ML estimates for known or invented materials (not first-principles results)

Within ML-DD-RSH-CAM, a Be atom occupying a Fe lattice site (Be$_{\mathrm{Fe}}$) in orthorhombic iron fluoride (FeF$_{3}$) (Cmcm) (remark: further charges may be stable) is found to have an acceptor level (0/-) above E$_{v}$ of 4.1 eV.

Within ML-r2SCAN, Pd and Y on each other's sites in tetragonal intermetallic YPd$_{2}$ (I4/mmm) (charge: 0) is found to have a site-exchange energy for two neighboring atoms of 2.9 eV.

A Ca self-interstitial (Ca$_{\mathrm{i}}$) in rhombohedral CaZn$_{3}$(CO$_{3}$)$_{4}$ (R32) was studied in ML-HSE06 (remark: further charges may be stable), where its donor level (+/0) above E$_{v}$ equals 4.5 eV.

A F atom occupying a Se lattice site (F$_{\mathrm{Se}}$) in rhombohedral ZnAlPSe (R3m) (in the growth that favours it most) was studied in ML-r2SCAN with HSE06 band edges (remark: further charges may be stable), where its E$_{form}$ (E$_{F}$ at midgap) equals 1.7 eV.

glassy Ta$_{31}$Si$_{20}$Te$_{44}$Se$_{5}$ was studied in ML-r2SCAN+rVV10 (remark: a learned potential made the glass), where its density (d) equals 7.5 g/cm³.

Within ML-r2SCAN+rVV10, NdBO$_{3}$(011)/MoSe$_{2}$(0001) (remark: this method failed a lab check) is found to have a work of separation of 0.4 J/m2.

monoclinic potassium lithium thorium telluride (K$_{2}$Li$_{2}$ThTe$_{4}$) (C2/m) was studied in ML-r2SCAN+rVV10, where its electron effective mass m* equals 0.7 m_e.

Within ML-PBEsol, the (114) surface of Nd4Ga3O10 (I4/mmm) is found to have an electron work function of 3.5 eV.

A neutral Mg vacancy in YMg (Fm-3m) (Mg-rich) was studied in ML-r2SCAN+rVV10, where its ΔE$_{f}$ equals 1.6 eV.

H at an interstitial site (H$_{\mathrm{i}}$) in triclinic lanthanum tungsten oxide (LaWO$_{5}$) (P-1) was studied in ML-r2SCAN with HSE06 band edges (remark: further charges may be stable), where its donor level (+/0) above E$_{v}$ equals 2.8 eV.

Within ML-r2SCAN, Y2AgNiO5 (P21/c) (remark: without LO-TO splitting) is found to have a highest-frequency Γ mode without LO–TO splitting of 583 1/cm.

glassy Si$_{0.49}$B$_{0.37}$Al$_{0.14}$O$_{0.928}$N$_{0.545}$ was studied in ML-r2SCAN with HSE06's shift (remark: a learned potential made the glass; this method failed a lab check), where its estimated optical band gap E$_{g}$ from the Tauc plot equals 5.4 eV.

hexagonal zirconium aluminum nitride (Zr$_{10}$Al$_{9}$N$_{16}$) (P6$_{3}$/mmc) was studied in ML-PBEsol, where its formation energy equals -1.6 eV atom⁻¹.

Within ML-r2SCAN, the (5 1 0) surface of monoclinic scandium carbide (Sc$_{7}$C$_{3}$) (C2/m) is found to have an electron work function of 3.3 eV.

Within ML-r2SCAN with HSE06 band edges, Li at an interstitial site (Li$_{\mathrm{i}}$) in orthorhombic La$_{2}$(SeO$_{3}$)$_{3}$ (Pnma) (in the growth that favours it most) (remark: further charges may be stable) is found to have an E$_{form}$ (E$_{F}$ at midgap) of 0.9 eV.

YAl0.5In0.5O3/LaAl0.75In0.25O3 on BaSn0.5Ti0.5O3(001) was studied in an ML model of a dielectric-dependent hybrid + SOC (remark: this method failed a lab check), where its barrier height for electrons going from YAl$_{0.5}$In$_{0.5}$O$_{3}$ to LaAl$_{0.75}$In$_{0.25}$O$_{3}$ equals 0.2 eV.

Within ML-r2SCAN, cubic Mg$_{2}$Sb$_{2}$O$_{7}$ (Fd-3m) is found to have a high-frequency relative permittivity of 3.6.

In0.625Al0.3125Ga0.0625Sb/Hg0.125Cd0.25Mg0.625Te on InSb(110) was studied in ML-HSE06 + SOC (remark: this method failed a lab check), where its barrier height for electrons going from In$_{0.625}$Al$_{0.3125}$Ga$_{0.0625}$Sb to Hg$_{0.125}$Cd$_{0.25}$Mg$_{0.625}$Te equals 0.6 eV.

monoclinic lithium bismuth bromide (LiBiBr$_{4}$) (C2/m) was studied in ML-r2SCAN, where its modulus of elasticity in shear equals 6 GPa.

Within ML-r2SCAN+rVV10 with HSE06 band edges, the Ti$_{5}$Si$_{3}$(0001)/MgBr$_{2}$(0001) contact (remark: this method failed a lab check) is found to have a Φ$_{Bn}$ of 0.3 eV.

Within ML-r2SCAN, cubic intermetallic HfIrCuIn (F-43m) is found to have an estimated E$_{gap}$ of 0.0 eV.

Within ML-r2SCAN+rVV10, monoclinic MgBe$_{4}$SSe$_{4}$ (Cc) is found to have a bulk modulus B$_{0}$ of 76 GPa.

Within ML-r2SCAN+rVV10, a bilayer of AlO(OH) (remark: this method failed a lab check) is found to have a work of separation of 0.93 J/m2.

Within ML-r2SCAN with HSE06's shift, glassy (GeO$_{2}$)$_{0.67}$(WO$_{3}$)$_{0.19}$(ZnO)$_{0.14}$ (remark: a learned potential made the glass; this method failed a lab check) is found to have an estimated optical band gap E$_{g}$ from the Tauc plot of 4.5 eV.

Pnma Ca2Si(001) on P63mc GaN(11-20) was studied in ML-r2SCAN+rVV10 with HSE06 band edges, where its barrier height for holes going from Ca$_{2}$Si to GaN equals 2.2 eV.

A neutral B vacancy (V$_{\mathrm{B}}$) in hexagonal gallium boride (Ga$_{7}$B$_{3}$) (P6$_{3}$mc) (B-rich) was studied in ML-r2SCAN, where its ΔE$_{f}$ equals 0.6 eV.

amorphous SiO2/HfO2 with an oxide layer of 75% W and 25% Ba was studied in ML-r2SCAN (remark: a learned potential made the glass; this method failed a lab check; the HfO2 is largely crystalline), where its shift in threshold voltage equals -0.63 V.

monoclinic C$_{16}$H$_{16}$I$_{2}$O$_{14}$Zn$_{2}$ (C2) was studied in ML-r2SCAN+rVV10, where its estimated E$_{gap}$ equals 3.2 eV.

the Ge$_{0.59375}$Si$_{0.40625}$/Ge$_{0.75}$Si$_{0.25}$ heterojunction on a (001) Si$_{0.5}$Ge$_{0.5}$ substrate was studied in ML-HSE06 + SOC (remark: this method failed a lab check), where its barrier height for electrons going from Si$_{0.40625}$Ge$_{0.59375}$ to Si$_{0.25}$Ge$_{0.75}$ equals 0.1 eV.

Within ML-r2SCAN, Sc3Hf on amorphous SiO2 (remark: a learned potential made the glass; this method failed a lab check) is found to have a Φ$_{m}$,eff of 3.4 eV.

A dilute Co solute in cubic Ir (Fm-3m) was studied in ML-r2SCAN, where its enthalpy of dissolution of the solute from its elemental form equals 0.1 eV.

Within ML-r2SCAN, quasi-harmonic to first order, hexagonal intermetallic V$_{2}$MnFe$_{3}$ (P6$_{3}$/mmc) is found to have a mean linear thermal expansion coefficient at 300 K from r2SCAN of 10 ppm/°C.